Provenance: each value below was estimated by a machine-learned model emulating the named method, and none was calculated or measured. Some random noise has been added.

Going by estimated r2SCAN, the segregation energy (negative when the best interface site is more stable than a site inside the semiconductor) for the Ga_Si substitutional defect at the interface between Ti2AlC and SiGe (001) (remark: an idealized interface) should be about -0.6 eV.
The estimated HSE06 result for the neutral-pair binding energy of the Bi_Se substitutional defect next to an adsorbed Ni atom in ML WSe2 is about 1.6 eV.
With estimated HSE06, the complex binding energy (neutral defects, energy cost of separating the pair) for $\mathrm{Ni_{Si}}$–$\mathrm{Br_{C}}$ in 3C-silicon carbide (No. 216) is about 3.8 eV.
For the relaxed separation work of Au (111) deposited over 7.5e14 atoms/cm² of Mn on SiC (110) (zinc blende type) (remark: not checked against measurements), estimated r2SCAN yields 2.43 J/m^2.
The segregation energy (negative when the best interface site is more stable than a site inside the semiconductor) obtained with estimated r2SCAN for the HfSi2/SiGe (001) heterointerface hosting a single Co interstitial (remark: an idealized interface) is about -2.65 eV.
Density functional theory with estimated HSE06 puts the binding energy for a pair of adjacent defects in ML MoSe2 comprising a vacancy on the Se sublattice and B at a site normally held by Mo (remark: all defects neutral) at 2.10 eV.
For the Ag_i defect where FeGe meets Ge (110) (remark: an idealized interface), the segregation energy (dopant energy at the best interface site minus that inside the semiconductor) at the estimated r2SCAN level of theory is -1.99 eV.
Going by estimated HSE06, the binding energy (positive if they attract) (between neutral defects) for the fluorine-antimony pair (F_O–Sb_Al) in θ-Al₂O₃ (C2/m) should be 1.11 eV.
